## KLiZrO3 (Cmcm), at 300 K
ML-r2SCAN+rVV10 results
four phonon percent of heat carrying phonons scattering: 14.7

## ScAsSe3 (P21/c), at 300 K
ML-r2SCAN+rVV10 results
four phonon percent of heat carrying phonons scattering: 7.3

## CaMg<sub>7</sub>Ge<sub>8</sub>O<sub>24</sub> (P2), at 300 K
ML-r2SCAN+U results
four phonon percent of heat carrying phonons scattering: 5.27

## mercury thiochromite (Pmmn), at 300 K
ML-DFT-r2SCAN results
four phonon percent of heat carrying phonons scattering: 11.5

## ZrHBrN4 (R-3m), at 300 K
ML-r2SCAN+rVV10 results
four phonon percent of heat carrying phonons scattering: 23.0

## KP4N7 (C2/c), at 300 K
ML-DFT-r2SCAN results
four phonon percent of heat carrying phonons scattering: 9.8

## BiInSeO<sub>2</sub> (P2<sub>1</sub>/m), at 300 K
ML-r2SCAN+rVV10 results
four phonon percent of heat carrying phonons scattering: 11.8

## La<sub>4</sub>Mn<sub>3</sub>AlS<sub>4</sub>O<sub>24</sub> (P312), at 300 K
ML-r2SCAN+U results
four phonon percent of heat carrying phonons scattering: 13.9

## Ba<sub>3</sub>Sn<sub>4</sub>P<sub>6</sub> (P2<sub>1</sub>/m), at 300 K
ML-DFT-r2SCAN results
four phonon percent of heat carrying phonons scattering: 13.8

## C<sub>6</sub>PF<sub>15</sub> (R-3), at 300 K
ML-r2SCAN+rVV10 results
four phonon percent of heat carrying phonons scattering: 26.7

## Na<sub>5</sub>Lu<sub>4</sub>Si<sub>4</sub>O<sub>16</sub>F (I-4), at 300 K
ML-DFT-r2SCAN results
four phonon percent of heat carrying phonons scattering: 13.8

## CaRh2Se4 (Fd-3m), at 300 K
ML-DFT-r2SCAN results
four phonon percent of heat carrying phonons scattering: 5.04

## GaAl4As5 (Imm2), at 300 K
ML-r2SCAN+rVV10 results
four phonon percent of heat carrying phonons scattering: 9.7

## Sr<sub>2</sub>Cu<sub>2</sub>GaCl<sub>12</sub> (P-1), at 300 K
ML-DFT-r2SCAN results
four phonon percent of heat carrying phonons scattering: 17.2

## NaTaO3 (R-3c), at 300 K
ML-DFT-r2SCAN results
four phonon percent of heat carrying phonons scattering: 16.0

## NiScGaO<sub>4</sub> (Imma), at 300 K
ML-DFT-r2SCAN results
four phonon percent of heat carrying phonons scattering: 3.03

## LaCuF<sub>6</sub> (R-3), at 300 K
ML-DFT-r2SCAN results
four phonon percent of heat carrying phonons scattering: 24.2

## LaKO3 (Pbcm), at 300 K
ML-DFT-r2SCAN results
four phonon percent of heat carrying phonons scattering: 13.3

## LaAlWO<sub>6</sub> (P-31c), at 300 K
ML-DFT-r2SCAN results
four phonon percent of heat carrying phonons scattering: 6.7

## Cd2HgSe2S (Cmc21), at 300 K
ML-r2SCAN+rVV10 results
four phonon percent of heat carrying phonons scattering: 40.7

## AlGaPHO<sub>5</sub> (P2), at 300 K
ML-DFT-r2SCAN results
four phonon percent of heat carrying phonons scattering: 22.6

## KAs (P-62m), at 300 K
ML-r2SCAN+rVV10 results
four phonon percent of heat carrying phonons scattering: 8.9

## CsMnP (P4/nmm), at 300 K
ML-DFT-r2SCAN results
four phonon percent of heat carrying phonons scattering: 8.5

## Ag<sub>2</sub>MnGeS<sub>4</sub> (I-42m), at 300 K
ML-DFT-r2SCAN results
four phonon percent of heat carrying phonons scattering: 30.6

## CaBi2TiO6 (R3), at 300 K
ML-DFT-r2SCAN results
four phonon percent of heat carrying phonons scattering: 19.1

## InAl2N3 (P21/c), at 300 K
ML-DFT-r2SCAN results
four phonon percent of heat carrying phonons scattering: 2.69

## KTl<sub>3</sub>Zn<sub>2</sub>B<sub>4</sub>O<sub>10</sub> (P-1), at 300 K
ML-DFT-r2SCAN results
four phonon percent of heat carrying phonons scattering: 25.7

## ordered Ga<sub>2</sub>Te<sub>2.25</sub>Se<sub>0.75</sub> (Pbam), at 300 K
ML-r2SCAN+rVV10 results
four phonon percent of heat carrying phonons scattering: 10.4

## LaZnInS4 (Imma), at 300 K
ML-DFT-r2SCAN results
four phonon percent of heat carrying phonons scattering: 12.1

## AgSn4(PO4)6 (P-1), at 300 K
ML-DFT-r2SCAN results
four phonon percent of heat carrying phonons scattering: 29.0

## Ba<sub>2</sub>CuPO (P2<sub>1</sub>/m), at 300 K
ML-DFT-r2SCAN results
four phonon percent of heat carrying phonons scattering: 7.1

## NiPt(CO)<sub>6</sub> (Fm-3m), at 300 K
ML-DFT-r2SCAN results
four phonon percent of heat carrying phonons scattering: 37.6